Estimates, from a fitted model

Columns: ML-estimated band-gap energy [eV]; ML-estimated shear modulus [GPa]; ML-estimated bulk modulus [GPa]
InNa3S | 1.3 12.8 25
Ca3Ta2ZnO9 | 4.5 70 150
Cu3V0.8P0.2O4 | 1.4 29.2 110
Rb2Ge6Cl12O15 | 4.1 7.7 13
MnO6SSn2 | 2.8 31.9 69
K0.2Rb1.8TeBr6 | 2.1 7.1 15
AgBi0.81Br6Cs2Sb0.19 | 2.1 8.9 24
FeSbSe3 | 0.61 15.6 32
Cs0.97Na0.03F | 9.7 9.8 24
SrZn3O4 | 3.4 45.8 110
Mn2TeSe0.95Na0.05 | 2.2 15.6 40
Ge0.9Sn0.1O2 | 4.4 80 140
VHO2 | 1.5 68 130
CuLiHgSe2 | 1.0 19.7 49
Pr4(GeO4)3 | 4.8 53 130
Mg0.3Mn0.7SiN2 | 3.7 94 190